Task: estimate the ML-DFT-r2SCAN result for Ti$_{6}$CuBi$_{2}$ in #189.
Answer: ω$_{p}$ 1.82 eV

Task: estimate the ML-DFT-HSE06 result for IrTa$_{9}$S$_{20}$ in #2.
Answer: predicted band-gap energy 0.00 eV

Task: estimate the ML-r2SCAN+rVV10 result for Cd2AsP in P212121.
Answer: average lattice thermal conductivity κ$_{L}$ at 300 K without isotope scattering (Boltzmann transport equation, r2SCAN) 1.82 W/mK

Q: What does ML-r2SCAN+U give for CuTiTeO$_{6}$ in #102 (remark: without LO-TO splitting)?
A: The highest-frequency Γ mode without LO–TO splitting is 789 1/cm.